Estimates for ideal, clean interfaces

ML-r²SCAN+rVV10 gives orthorhombic NiSi(001) deposited on rock-salt ErAs(100) a work of separation (WoS) of 1.71 J/m2. ML-r²SCAN+rVV10 predicts that the CuPd(110)–SrMoO4(112) interface (remark: this method failed a lab check: a work of adhesion's change between two substrates) has an interfacial cleavage energy of 0.8 J/m2.